The Fe_In defect in InP [F-43m, no. 216] was studied in ML-r2SCAN+rVV10 with HSE06 band edges (remark: further charges may be stable), where its acceptor ionization energy (0/-1) equals 0.89 eV.
Interstitial F in Ba3SrSn4F24 [R-3] was studied in ML-HSE06 hybrid DFT (remark: further charges may be stable), where its acceptor ionization energy (0/-1) equals 2.58 eV.